CsAg$_{2}$VSe$_{3}$S (Ama2, no. 40) was studied in ML-r2SCAN meta-GGA, where its effective mass of electrons equals 5.0 m_0. GaMoO$_{4}$ (P2$_{1}$/c, no. 14) was studied in ML-HSE06 hybrid DFT, where its estimated VBM–CBM gap equals 1.70 eV. SrMg$_{2}$Sb$_{2}$(10$\bar{1}$2) (P$\bar{3}$m1, no. 164) was studied in ML-r2SCAN+rVV10, where its γ$_{surf}$ equals 0.68 J m-2. Within ML-r2SCAN meta-GGA, Ti3Zn4Co2 (C2/m) is found to have a formation enthalpy of -0.20 eV/atom. Within ML-HSE06 hybrid DFT, RbLiCuAlSiSe$_{5}$ (P222$_{1}$, no. 17) is found to have an estimated VBM–CBM gap of 2.88 eV. GaMgGeO$_{x}$ glass (Ga:Mg:Ge = 41:33:26) was studied in an ML model of a learned potential, where its mass density ρ$_{m}$ equals 3.75 g cm⁻³. single-layer WS$_{2}$ contacted by Sb (0001) was studied in ML-r2SCAN+rVV10, where its unrelaxed work of adhesion equals 0.25 J m-2. Cu$_{2}$Be$_{7}$SnTe$_{10}$(101) (P$\bar{4}$2$_{1}$m, no. 113) (from the bulk band edges) was studied in ML-HSE06 hybrid DFT, where its ionization potential (IP) equals 5.14 eV.